- amorphous Nb2O5-doped SiO2 (12.4 mol% Nb2O5): ML-DFT-r2SCAN (remark: a learned potential made the glass) estimated E_gap (incl. tail states) 3.94 eV
- amorphous As75Y25 oxide: ML-DFT-r2SCAN (remark: a learned potential made the glass) estimated E_gap (incl. tail states) 3.53 eV
- amorphous SiO2-MgO-Y2O3 (23.2 mol% MgO and 5.3 mol% Y2O3, balance SiO2): ML-DFT-HSE06 (remark: a learned potential made the glass) estimated E_gap (incl. tail states) 5.69 eV
- amorphous SiO2-MgO-Ta2O5 (33.7 mol% MgO and 12.4 mol% Ta2O5, balance SiO2): ML-DFT-HSE06 (remark: a learned potential made the glass) estimated E_gap (incl. tail states) 5.15 eV
- amorphous Si53La26Ti21 oxynitride with 20% N: ML-DFT-HSE06 (remark: a learned potential made the glass) estimated E_gap (incl. tail states) 3.65 eV
- amorphous Al2O3/Ta2O5-doped SiO2 (3.2 mol% Al2O3 and 2.6 mol% Ta2O5): ML-DFT-HSE06 (remark: a learned potential made the glass) estimated E_gap (incl. tail states) 5.77 eV
- amorphous SiO2-Sc2O3-Al2O3-La2O3 (17.6 mol% Sc2O3, 16.9 mol% Al2O3 and 12.5 mol% La2O3, balance SiO2): ML-DFT-HSE06 (remark: a learned potential made the glass) estimated E_gap (incl. tail states) 5.62 eV
- amorphous Al2O3-Y2O3-Sc2O3 (29 mol% Y2O3 and 23 mol% Sc2O3, balance Al2O3): ML-DFT-r2SCAN (remark: a learned potential made the glass) estimated E_gap (incl. tail states) 4.21 eV
- amorphous Mg57Sc38Sr5 oxide: ML-DFT-HSE06 (remark: a learned potential made the glass) estimated E_gap (incl. tail states) 4.72 eV
- amorphous Al47As38Sr15 oxynitride with 12% N: ML-DFT-r2SCAN (remark: a learned potential made the glass) estimated E_gap (incl. tail states) 3.21 eV
- amorphous Si20Sb8As6Se45Te21: ML-r²SCAN+D3 (remark: a learned potential made the glass) estimated energy gap excluding band tails 1.69 eV
- amorphous Y0.56Ge0.38Ti0.06O1.43N0.19: ML-DFT-HSE06 (remark: a learned potential made the glass) estimated E_gap (incl. tail states) 4.18 eV
- amorphous As75Te10Al9Ga6: ML-r²SCAN+D3 (remark: a learned potential made the glass) estimated energy gap excluding band tails 1.41 eV
- amorphous Sb57Sr27Ta16 oxide: ML-DFT-r2SCAN (remark: a learned potential made the glass) estimated E_gap (incl. tail states) 3.06 eV
- amorphous Se56As19Te18Sb7: ML-DFT-HSE06 (remark: a learned potential made the glass) estimated energy gap excluding band tails 1.71 eV
- amorphous Si0.9Al0.07Sr0.03O1.31N0.41: ML-DFT-HSE06 (remark: a learned potential made the glass) estimated E_gap (incl. tail states) 4.81 eV
- amorphous Si0.9Ti0.1O1.66N0.23: ML-DFT-r2SCAN (remark: a learned potential made the glass) estimated E_gap (incl. tail states) 2.53 eV
- amorphous Si0.78Y0.12Ta0.1O1.33N0.44: ML-DFT-HSE06 (remark: a learned potential made the glass) estimated E_gap (incl. tail states) 3.98 eV
- amorphous As32Se32Ge25Te11: ML-DFT-HSE06 (remark: a learned potential made the glass) estimated energy gap excluding band tails 1.71 eV
- amorphous S43As40Si17: ML-r²SCAN+D3 (remark: a learned potential made the glass) estimated energy gap excluding band tails 2.06 eV
- amorphous Te62Se24Ge7Sb7: ML-r²SCAN+D3 (remark: a learned potential made the glass) estimated energy gap excluding band tails 1.00 eV
- amorphous Te75S15Ge10: ML-r²SCAN+D3 (remark: a learned potential made the glass) estimated energy gap excluding band tails 1.00 eV
- amorphous TiO2/Al2O3-doped SiO2 (5.1 mol% TiO2 and 2.6 mol% Al2O3): ML-DFT-HSE06 (remark: a learned potential made the glass) estimated E_gap (incl. tail states) 5.27 eV
- amorphous Al50Ga30La20 oxide: ML-DFT-r2SCAN (remark: a learned potential made the glass) estimated E_gap (incl. tail states) 3.86 eV